Estimated by a model fitted to DFT

{"compound": "monoclinic ZrO2", "space_group": "P21/c", "system": "Cu atom occupying a Zr site next to Nb on the Zr site", "method": "ML-predicted HSE06", "defect-pair binding energy for Cu_Zr(-1) + Nb_Zr(+1) → Cu_Zr–Nb_Zr(0) [eV]": 0.45}
{"compound": "4H-SiC", "system": "N interstitial paired with Al on the Si sublattice at nearest-neighbour distance", "method": "ML-HSE06", "binding energy (positive if they attract) (Al_Si(0) + N_i(+2) → Al_Si–N_i(+2)) [eV]": 1.42}
{"compound": "monoclinic HfO2", "space_group": "P21/c", "system": "Cu on Hf's site next to a vacancy of Hf", "method": "surrogate HSE06", "reaction energy gain for Cu_Hf(-1) + v_Hf(-4) → Cu_Hf–v_Hf(-5) [eV]": 0.38}
{"compound": "diamond cubic Si", "space_group": "Fd-3m", "system": "1NN complex of Se occupying one Si site with an interstitial F atom", "method": "ML-predicted HSE06", "complex binding energy, Se_Si(0) + F_i(+1) → Se_Si–F_i(+1) [eV]": 1.49}
{"compound": "β-Ga2O3", "system": "C at a site normally held by O with the P-on-O substitution as its nearest neighbour", "method": "estimated HSE06", "binding energy (attraction positive) for C_O(0) + P_O(+1) → C_O–P_O(+1) [eV]": 2.09}
{"compound": "β-Si3N4", "system": "complex of hafnium at a silicon site and a phosphorus atom occupying a silicon site", "method": "ML-estimated HSE06", "binding energy of the neutral pair [eV]": 0.95}